ML estimates for possibly hypothetical materials (not simulated directly)

When the C(Bi) defect in Bi2OS2 in P4/nmm, tetragonal (in the growth that favours it most) is calculated with ML-r2SCAN+rVV10 with HSE06 band edges (remark: further charges may be stable), the E_form (E_F at midgap) is 3.2 eV.